Within ML-DFT-r2SCAN, the (102) facet of arsenic(III) oxide [#139] (from the bulk band edges) is found to have an E_vac − E_VBM of 6.28 eV.
Within ML-r2SCAN+U, the (110) facet of Ac3TaO6 [#36] (from the bulk band edges) is found to have an E_vac − E_VBM of 2.16 eV.
Within ML-DFT-HSE06, the (010) facet of Ca6Sn3Te12As14 [#1] (from the bulk band edges) is found to have an E_vac − E_VBM of 4.91 eV.
Within ML-DFT-HSE06, the (001) facet of CaYAlS4 [#63] (from the bulk band edges) is found to have an E_vac − E_VBM of 5.42 eV.
The (011) surface of PF3 [Pnma] (from the bulk band edges) was studied in ML-DFT-r2SCAN, where its E_vac − E_VBM equals 8.01 eV.
Within ML-r2SCAN+U, the (131) facet of InUO4 [#65] (from the bulk band edges) is found to have an E_vac − E_VBM of 5.94 eV.
Within ML-DFT-r2SCAN, the (001) facet of MgCr2S4O16 [#15] (from the bulk band edges) is found to have an E_vac − E_VBM of 8.04 eV.
Within ML-DFT-r2SCAN, the (010) surface of Be2VAs3 [Cmc21] (from the bulk band edges) is found to have an E_vac − E_VBM of 5.15 eV.
Within ML-DFT-HSE06, the (130) facet of Zn3Ga2Bi4O12 [#82] (from the bulk band edges) is found to have an E_vac − E_VBM of 6.53 eV.
Within ML-DFT-r2SCAN, the (100) surface of MgHf2O5 [Cmcm] (from the bulk band edges) is found to have an E_vac − E_VBM of 6.54 eV.
Within ML-DFT-r2SCAN, the (012) surface of Na5AlO4 [P21/m] (from the bulk band edges) is found to have an E_vac − E_VBM of 3.78 eV.
The (111) facet of gamma-nickel(II) orthosilicate (from the bulk band edges) was studied in ML-DFT-r2SCAN, where its E_vac − E_VBM equals 4.56 eV.
The (100) facet of Ag2GeTeS2 [#12] (from the bulk band edges) was studied in ML-DFT-r2SCAN, where its E_vac − E_VBM equals 5.19 eV.
The (310) surface of BaCN2 [I-42d] (from the bulk band edges) was studied in ML-DFT-r2SCAN, where its E_vac − E_VBM equals 4.40 eV.
Within ML-DFT-r2SCAN, the (01-1) facet of CeZr11O24 [#1] (from the bulk band edges) is found to have an E_vac − E_VBM of 6.77 eV.
Within ML-DFT-HSE06, the (010) facet of LiCu(CO3)(OH) [#31] (from the bulk band edges) is found to have an E_vac − E_VBM of 7.21 eV.
Within ML-DFT-HSE06, the (010) facet of TeS [#70] (from the bulk band edges) is found to have an E_vac − E_VBM of 5.24 eV.
Within ML-DFT-r2SCAN, the (100) facet of Ba2InVO6 [#225] (from the bulk band edges) is found to have an E_vac − E_VBM of 4.53 eV.
The (112) facet of Li2MgSiS4 [#82] (from the bulk band edges) was studied in ML-DFT-r2SCAN, where its E_vac − E_VBM equals 6.88 eV.
Within ML-r2SCAN+U, the (511) facet of Ra2MnSnO6 [#15] (from the bulk band edges) is found to have an E_vac − E_VBM of 5.29 eV.
Within ML-DFT-HSE06, the (001) facet of nickel monosulfide [#131] (from the bulk band edges) is found to have an E_vac − E_VBM of 6.39 eV.
Within ML-DFT-r2SCAN, the (011) facet of Zn3(HPO4)(SeO3)2·H2O [#2] (from the bulk band edges) is found to have an E_vac − E_VBM of 7.33 eV.
Within ML-DFT-HSE06, the (121) facet of ZnRhF7 [#74] (from the bulk band edges) is found to have an E_vac − E_VBM of 10.29 eV.
Within ML-DFT-HSE06, the (010) surface of NaPO3BH3 [P21/c] (from the bulk band edges) is found to have an E_vac − E_VBM of 7.32 eV.
The (211) surface of NaLaTiO4 [Pbcm] (from the bulk band edges) was studied in ML-DFT-HSE06, where its E_vac − E_VBM equals 6.60 eV.
Within ML-DFT-r2SCAN, the (110) surface of Mg5CaS6 [P-421c] (from the bulk band edges) is found to have an E_vac − E_VBM of 5.95 eV.
Within ML-DFT-r2SCAN, the (100) facet of Ca3Ga2Te4O14 [#5] (from the bulk band edges) is found to have an E_vac − E_VBM of 6.28 eV.
Within ML-DFT-HSE06, the (10-1) facet of K3Mn2SbO6 [#12] (from the bulk band edges) is found to have an E_vac − E_VBM of 3.75 eV.
Within ML-DFT-HSE06, the (011) facet of La6LuO6N3 [#63] (from the bulk band edges) is found to have an E_vac − E_VBM of 3.68 eV.
Within ML-DFT-HSE06, the (011) facet of Rb2LuMoO4(VO4) [#73] (from the bulk band edges) is found to have an E_vac − E_VBM of 7.17 eV.
Within ML-DFT-HSE06, the (010) facet of CsRbIn2S4 [#15] (from the bulk band edges) is found to have an E_vac − E_VBM of 5.59 eV.
The (116) facet of Ca3Y2O6 [#139] (from the bulk band edges) was studied in ML-DFT-HSE06, where its E_vac − E_VBM equals 4.69 eV.